Machine-learning estimates, not calculations

{"formula": "C2/m Nb2Se(001) on Pm-3m NdCd(100)", "xc": "ML-estimated r2SCAN+rVV10", "separation work [J/m²]": 1.91}
{"formula": "film of trigonal Zr₅Te₆(101̄0) on A15 W(111)", "xc": "ML-estimated r2SCAN+rVV10", "separation work [J/m²]": 3.41}
{"formula": "film of tetragonal Ta₃B₂(100) on trigonal Ta₂C(011̄1)", "xc": "ML-estimated r2SCAN+rVV10", "separation work [J/m²]": 4.42}
{"formula": "P-3m1 SrMg2As2(0001) on R-3 YI3(0001)", "xc": "ML-estimated r2SCAN+rVV10", "separation work [J/m²]": 0.27}
{"formula": "film of body-centered cubic V(110) on cubic Cs₂SnCl₆(110)", "xc": "ML-estimated r2SCAN+rVV10", "remark": "this method failed a lab check: work of separation", "separation work [J/m²]": 1.51}
{"formula": "film of hexagonal Hf₂S(0001) on rhombohedral MoB₂(101̄4)", "xc": "ML-estimated r2SCAN+rVV10", "separation work [J/m²]": 4.27}
{"formula": "film of bcc Cr(110) on rhombohedral Ca₂PI(101̄4)", "xc": "ML-estimated r2SCAN+rVV10", "remark": "this method failed a lab check: work of separation", "separation work [J/m²]": 1.6}
{"formula": "film of cubic TiIr₃(111) on tetragonal CdAs₂(100)", "xc": "ML-estimated r2SCAN+rVV10", "remark": "this method failed a lab check: work of separation", "separation work [J/m²]": 2.25}
{"formula": "film of cubic VN(100) on face-centered cubic Ag(111)", "xc": "ML-estimated r2SCAN+rVV10", "separation work [J/m²]": 1.28}
{"formula": "P4/mmm FePt(100) on P-3m1 MgI2(0001)", "xc": "ML-estimated r2SCAN+rVV10", "remark": "this method failed a lab check: work of separation", "separation work [J/m²]": 0.46}
{"formula": "I-42d AgGaSe2(101) on C2/m AlWO4(20-1)", "xc": "ML-estimated r2SCAN+rVV10", "separation work [J/m²]": 0.73}
{"formula": "film of monoclinic MgWO₄(010) on monoclinic Ag₂SiS₃(001)", "xc": "ML-estimated r2SCAN+rVV10", "separation work [J/m²]": 0.4}